ML estimates for materials that may not exist:

[ML-r2SCAN+rVV10] cubic LiCl (100) grown on cubic RbH (100): shortest film–substrate distance = 1.96 Å
[ML-r2SCAN] SrAg6Se5 (Immm): density of states at the Fermi energy including spin-orbit interaction = 0.380 per eV per atom
[ML-r2SCAN] (100)-oriented Ga4AsSb3 surface (P-43m): half the trace of the surface stress tensor (tensile positive) = 0.74 N/m
[ML-r2SCAN] AgNiSi (Pnma): maximum phonon wavenumber = 390 cm-1
[ML-r2SCAN] MnZnP7 (P1): maximum energy harvesting figure of merit = 0.32 GPa
[ML-r2SCAN] Pu9Zr24Ta2Sb6N13 (P-3m1): unscreened plasma energy of the conduction electrons = 1.58 eV
[ML-r2SCANh] CsAu3Se2 (P-3m1): predicted direct gap Eg^dir = 2.73 eV
[ML-r2SCAN] CrMnAs (P4/nmm): product of electrical resistivity ρ and carrier mean free path λ = 79 ×10⁻¹⁶ Ω m²
[ML-r2SCAN+rVV10] LaY2Te9 (Fmmm): vibrational Helmholtz energy A_vib at 600 K = -240 meV per atom
[ML-r2SCAN] (010)-oriented aluminum metaphosphate surface (P21/c): half the trace of the surface stress tensor (tensile positive) = 1.01 N/m
[ML-r2SCAN with HSE06 band edges] KNaP6 (P1), point defect N_P, in the growth regime where the defect forms most readily (remark: further charges may be stable): formation energy in the +1 charge state with the Fermi level at the valence band maximum = 1.41 eV
[ML-r2SCAN+rVV10 shifted to the HSE06 gap] Cs3In13As10 (R3m): absorption threshold for vertical transitions at α = 10 μm⁻¹ = 1.70 eV
[ML-r2SCAN+SOC] Cs2XeF8 (Imm2): r2SCAN gap with SOC = 3.19 eV
[ML-r2SCAN] Lu3Ca4Ge4 (Immm): density of states at the Fermi energy = 0.313 per eV per atom
[ML-r2SCAN] Nb2Pb2C (P-3m1): R(633 nm) = 57.8 %
[ML-r2SCAN] ThGa2Al (P-3m1): unscreened plasma energy of the conduction electrons = 4.26 eV